Machine-learning estimates, not calculations

formula & system & theory & remark & (3+/+) charge transition level above the VBM [eV] \\
\hline
m-HfO$_2$ & O-site Te neighboring the F interstitial & surrogate hybrid DFT (HSE06) & shallow levels aren't counted & 1.56 \\